Estimates for ideal, clean interfaces

1. cubic HfRu (110)/cubic Ti3AlN (100) junction: ML-r²SCAN+rVV10 work per unit area to separate the interface into two free surfaces 3.6 J/m2
2. cubic K2SnCl6 (110)/cubic ThO2 (110) junction: ML-r²SCAN+rVV10 work per unit area to separate the interface into two free surfaces 0.37 J/m2
3. In(101) on YSi(010) (CrB structure): ML-r²SCAN+rVV10 (remark: this method has passed no lab check, and failed one on pairs that react) reversible work per unit area to separate the interface into two free surfaces 1.56 J/m2
4. hexagonal MoN (10-10)/cubic Rh2P (100) junction: ML-r²SCAN+rVV10 work per unit area to separate the interface into two free surfaces 4.57 J/m2
5. R-3m Sb(0001) on R-3m La2GeI2(0001): ML-r²SCAN+rVV10 (remark: this method failed a lab check: work of separation) work per unit area to separate the interface into two free surfaces 0.24 J/m2
6. tetragonal ZnSnAs2 (101)/cubic GaSb (110) junction: ML-r²SCAN+rVV10 work per unit area to separate the interface into two free surfaces 0.77 J/m2
7. Pm-3n V3Ge(111) on P41212 Ti5Si4(100): ML-r²SCAN+rVV10 work per unit area to separate the interface into two free surfaces 4.61 J/m2
8. P6/mmm HfB2(10-11) on P-3m1 MgO2H2(0001): ML-r²SCAN+rVV10 (remark: this method failed a lab check: work of separation) work per unit area to separate the interface into two free surfaces 0.67 J/m2